ML estimates for materials that may not exist (not calculations)

ML-r2SCAN meta-GGA predicts that crystalline Pt3Nb on amorphous SiO2 (remark: a learned potential made the glass; this method failed a lab check) has an effective work function of 4.8 eV.
ML-r2SCAN meta-GGA gives the a-HfO2–Zn3Zr interface, interfacial oxygen 7 nm⁻² (remark: a learned potential made the glass; this method failed a lab check) an effective work function of 4.1 eV.
ML-r2SCAN meta-GGA gives the a-SiO2–crystalline MoTi interface (remark: a learned potential made the glass; this method failed a lab check) an effective work function of 4.0 eV.
ML-r2SCAN meta-GGA gives the a-HfO2–Sb3Be interface (remark: a learned potential made the glass; this method failed a lab check) an effective work function of 3.9 eV.
ML-r2SCAN meta-GGA predicts that crystalline W3Ti on amorphous Al2O3 with 7 O/nm² between them (remark: a learned potential made the glass; this method failed a lab check) has an effective work function of 4.6 eV.
ML-r2SCAN meta-GGA predicts that the a-SiO2–Hf3W interface (remark: a learned potential made the glass; this method failed a lab check) has an effective work function of 3.7 eV.
ML-r2SCAN meta-GGA gives the a-ZrO2–largely disordered Zr3Zn interface, interfacial oxygen 4.5 nm⁻² (remark: a learned potential made the glass; this method failed a lab check) an effective work function of 3.6 eV.
ML-r2SCAN meta-GGA gives Hf3Ir on amorphous ZrO2 (remark: a learned potential made the glass; this method failed a lab check) an effective work function of 3.7 eV.
ML-r2SCAN meta-GGA gives PtY on amorphous ZrO2 (remark: a learned potential made the glass; this method failed a lab check) an effective work function of 3.6 eV.
ML-r2SCAN meta-GGA gives the a-Al2O3–Y3Au interface (remark: a learned potential made the glass; this method failed a lab check) an effective work function of 3.4 eV.
ML-r2SCAN meta-GGA predicts that RhPt on amorphous HfO2 (remark: a learned potential made the glass; this method failed a lab check) has an effective work function of 5.0 eV.
ML-r2SCAN meta-GGA gives the a-Al2O3–crystalline Pd3Zr interface (remark: a learned potential made the glass; this method failed a lab check) an effective work function of 4.3 eV.
ML-r2SCAN meta-GGA gives the a-Al2O3–Pt3Sb interface (remark: a learned potential made the glass; this method failed a lab check) an effective work function of 5.0 eV.
ML-r2SCAN meta-GGA predicts that the a-HfSiO4–W3Cd interface (remark: a learned potential made the glass; this method failed a lab check) has an effective work function of 4.1 eV.
ML-r2SCAN meta-GGA predicts that the a-Al2O3–crystalline TaTlN2 interface, interfacial oxygen 2 nm⁻² (remark: a learned potential made the glass; this method failed a lab check) has an effective work function of 4.5 eV.
ML-r2SCAN meta-GGA predicts that the a-ZrO2–crystalline TiZrC2 interface, interfacial oxygen 7 nm⁻² (remark: a learned potential made the glass; this method failed a lab check) has an effective work function of 3.7 eV.
ML-r2SCAN meta-GGA predicts that the a-Al2O3–Bi3Cd interface (remark: a learned potential made the glass; this method failed a lab check) has an effective work function of 4.2 eV.
ML-r2SCAN meta-GGA predicts that the a-Al2O3–Au3Ga interface, interfacial oxygen 4.5 nm⁻² (remark: a learned potential made the glass; this method failed a lab check) has an effective work function of 5.7 eV.
ML-r2SCAN meta-GGA gives largely disordered Y3Mo on amorphous SiO2 (remark: a learned potential made the glass; this method failed a lab check) an effective work function of 3.1 eV.
ML-r2SCAN meta-GGA predicts that crystalline ZnAg on amorphous HfO2 (remark: a learned potential made the glass; this method failed a lab check) has an effective work function of 4.0 eV.
ML-r2SCAN meta-GGA gives the a-ZrO2–Sb3Y interface, interfacial oxygen 2 nm⁻² (remark: a learned potential made the glass; this method failed a lab check) an effective work function of 4.1 eV.
ML-r2SCAN meta-GGA predicts that AlLu on amorphous Al2O3 (remark: a learned potential made the glass; this method failed a lab check) has an effective work function of 3.5 eV.
ML-r2SCAN meta-GGA predicts that the a-ZrO2–crystalline WFeC2 interface, interfacial oxygen 7 nm⁻² (remark: a learned potential made the glass; this method failed a lab check) has an effective work function of 4.4 eV.
ML-r2SCAN meta-GGA gives the a-Al2O3–Sb3Rh interface (remark: a learned potential made the glass; this method failed a lab check) an effective work function of 4.8 eV.
ML-r2SCAN meta-GGA gives crystalline Ta3Zr on amorphous HfO2 (remark: a learned potential made the glass; this method failed a lab check) an effective work function of 3.7 eV.
ML-r2SCAN meta-GGA gives the a-Al2O3–HfSc interface (remark: a learned potential made the glass; this method failed a lab check) an effective work function of 3.5 eV.
ML-r2SCAN meta-GGA gives crystalline OsAu on amorphous Al2O3 with 7 O/nm² between them (remark: a learned potential made the glass; this method failed a lab check) an effective work function of 6.4 eV.
ML-r2SCAN meta-GGA gives InOs on amorphous HfO2 (remark: a learned potential made the glass; this method failed a lab check) an effective work function of 3.9 eV.
ML-r2SCAN meta-GGA gives the a-ZrO2–Fe3Ba interface (remark: a learned potential made the glass; this method failed a lab check) an effective work function of 3.6 eV.
ML-r2SCAN meta-GGA predicts that the a-HfO2–SnY interface (remark: a learned potential made the glass; this method failed a lab check) has an effective work function of 3.3 eV.
ML-r2SCAN meta-GGA gives the a-ZrO2–crystalline W3ZrN4 interface (remark: a learned potential made the glass; this method failed a lab check) an effective work function of 4.2 eV.
ML-r2SCAN meta-GGA gives the a-Al2O3–largely disordered Cd3Al interface (remark: a learned potential made the glass; this method failed a lab check) an effective work function of 3.8 eV.